Surrogate-model predictions

ML-r2SCAN+rVV10 run on CdBr2(0001) [4H polytype]/YVO4(110) finished: work of interfacial separation = 0.2 J m-2
ML-r2SCAN+rVV10 run on K(110)/DyH2(111) finished: work of interfacial separation = 0.5 J m-2
ML-r2SCAN+rVV10 run on Fm-3m LuS(100) on Pmc21 AlInN2(010) [wurtzite (10-10)] (remark: this method failed a lab check: work of separation) finished: work of interfacial separation = 2 J m-2
ML-r2SCAN+rVV10 run on HfMo2(111)/FePt(100) finished: work of interfacial separation = 4.9 J m-2
ML-r2SCAN+rVV10 run on In(101)/Ta2GaC(0001) finished: work of interfacial separation = 3.2 J m-2
ML-r2SCAN+rVV10 run on Ti(0001) on YB2(10−11) (aluminium diboride structure) (remark: this method has passed no lab check, and failed one on pairs that react) finished: work of separation (WoS) = 3.5 J m-2
ML-r2SCAN+rVV10 run on LaH2(111)/SrZnO2(001) (remark: this method failed a lab check: work of separation) finished: work of interfacial separation = 1.5 J m-2
ML-r2SCAN+rVV10 run on TiSb2(110)/Er2O2Se(0001) (remark: this method failed a lab check: work of separation) finished: work of interfacial separation = 1 J m-2
ML-r2SCAN+rVV10 run on Bi2Ir2O7(100)/PdCu3(100) finished: work of interfacial separation = 1.7 J m-2
ML-r2SCAN+rVV10 run on PtGeSe(010)/FeSe2(101) finished: work of interfacial separation = 1.1 J m-2
ML-r2SCAN+rVV10 run on Cr3C(001)/Ti6O(10-10) finished: work of interfacial separation = 5.4 J m-2
ML-r2SCAN+rVV10 run on LaSb(100)/Na4OI2(001) (remark: this method failed a lab check: work of separation) finished: work of interfacial separation = 0.5 J m-2
ML-r2SCAN+rVV10 run on BaZnF4(110)/LaGaO3(100) finished: work of interfacial separation = 1.5 J m-2
ML-r2SCAN+rVV10 run on MoP2(111)/MgTe(10-10) (remark: this method failed a lab check: work of separation) finished: work of interfacial separation = 0.8 J m-2
ML-r2SCAN+rVV10 run on Tl(0001) on GeO2(110) (rutile structure) (remark: this method failed a lab check: a work of adhesion's change between two substrates) finished: work of separation (WoS) = 0.7 J m-2
ML-r2SCAN+rVV10 run on Bi2Ru2O7(111)/As(0001) finished: work of interfacial separation = 1.1 J m-2